Values estimated by a neural network for real and hypothetical materials (not calculations).

Crystal  Space group  System  Functional  Remark  Result
single-layer antimonene on a Pd (110) electrode  -  -  ML-r²SCAN+rVV10 with HSE06 band edges  this method failed a lab check  electron barrier 1.03 eV
hexagonal KZnCa3F9  P-6c2  -  ML-r2SCAN  -  static dielectric constant 7.6
monoclinic Ba2Nb2O7  C2/m  -  ML-r2SCAN  -  static dielectric constant 8.5
Mg2CdZnSe4  I-42m  Li on Cd's site  ML-r²SCAN+rVV10 with HSE06 band edges  further charges may be stable  transition level above valence band (0/-1) 0.63 eV
Sb (0001)–SrMoO4 (001) interface  -  -  ML-r²SCAN+rVV10 with HSE06 band edges  -  electron barrier 1.29 eV
ScNbO4 (010)/BeSe (110) stack  -  -  ML-r²SCAN+rVV10 with HSE06 band edges  -  valence offset (film less substrate) -3.29 eV
Ba3Sn3N4  I4mm  neutral N vacancy, N-rich  ML-r2SCAN  -  formation energy 0.35 eV
triclinic Sb4GeS7  P1  -  ML-HSE06 + spin-orbit coupling  -  hole mass 1.17 m_e
triclinic C20H18N4  P-1  -  ML-r2SCAN  without LO-TO splitting  highest zone-center phonon frequency 3214 cm⁻¹
NbRh on ZnTe(001)  -  -  ML-r2SCAN  -  interface energy 0.87 J/m²
orthorhombic Zr2Ni2Pd  Immm  -  ML-r2SCAN  -  formation energy -0.51 eV per atom
CuSiO3  Pmma  -  ML-r²SCAN+rVV10  -  bulk modulus 61 GPa
monoclinic Ba2InF7  P2_1/c  -  ML-r2SCAN  -  formation energy -3.66 eV per atom
orthorhombic Ba5Ga6  Cmmm  (010) face  ML-r2SCAN  -  adsorption energy of H by r2SCAN -0.43 eV
monoclinic Mg5ZnO6  C2/m  Au_O defect, in the growth that favours it most  ML-r²SCAN with HSE06 band edges  further charges may be stable  formation energy with Fermi level in mid gap 6.27 eV
CuScTe2  P-1  -  ML-r²SCAN+rVV10  -  estimated band gap 0.24 eV
Fm-3m Mg2Sn(111) on C2/c Bi2Se3O10(100)  -  -  ML-r²SCAN+rVV10 with HSE06 band edges  -  valence offset (film less substrate) 4.08 eV
Al0.75Ga0.25P/Al0.625Ga0.375As on GaP(001)  -  -  ML-HSE06 + spin-orbit coupling  this method failed a lab check  electron barrier from the first layer into the second 0.15 eV
InP/AlSb heterojunction on InP(001)  -  -  ML-HSE06 + spin-orbit coupling  this method failed a lab check  hole barrier from the first layer into the second -0.90 eV
melt-quenched amorphous gallium-germanium-selenium (14 at.% Ga, 38 at.% Ge and 48 at.% Se)  -  -  an ML model of a learned potential  -  density 4.73 g/cm³
rhombohedral SrBa4Ho3Te8  R-3m  -  ML-r²SCAN+rVV10  -  plasma frequency 3.39 eV
tetragonal CaZnGaAl2  I4mm  (112) face  ML-r2SCAN  -  surface energy 0.96 J/m²
TiSi6(BH4)4F24  R3  -  ML-r²SCAN+rVV10  -  estimated band gap 4.15 eV
tetragonal Ru2B  I4/mcm  (211) face  an ML model of the study of adsorption in HSE06+D4 (starting from r²SCAN's structures)  -  adsorption energy of C by HSE06+D4 1.39 eV
rhombohedral Cd5Se4S  R3  -  an ML model of an optimally tuned hybrid with spin-orbit coupling  -  estimated band gap 1.95 eV
melt-quenched amorphous (Si0.47Zr0.35Ti0.18)O2  -  -  ML-r²SCAN+rVV10  a learned potential made the glass  formation energy -3.24 eV/atom
monoclinic BrMn3(H2PO4)(PO4)2  C2/c  -  ML-HSE06  -  estimated band gap 4.83 eV
amorphous Hf58Sr28Te14 oxide  -  -  ML-r²SCAN+rVV10  a learned potential made the glass  Young's modulus 89 GPa
melt-quenched amorphous strontium-germanium-tellurium-selenium (32 at.% Sr, 38 at.% Ge, 10 at.% Te and 20 at.% Se)  -  -  ML-r²SCAN+rVV10  a learned potential made the glass  density 4.78 g/cm³
tetragonal Zr3Mn2Pt  P4/mmm  -  ML-r2SCAN  -  shear modulus 40.2 GPa
orthorhombic SrHgGeSe4  Ama2  -  ML-r²SCAN+rVV10  without LO-TO splitting  highest zone-center phonon frequency 297 cm⁻¹
orthorhombic potassium telluride (K2Te)  Pnma  (001) face  ML-r²SCAN+rVV10  -  ionization potential 3.40 eV